According to ML-r²SCAN, the (11-20) surface of CaTiAs2 (R3m) has a work function of 4.09 eV.
According to ML-HSEsol, CsGa(PO4)F (P213) has a formation energy of -2.47 eV/atom.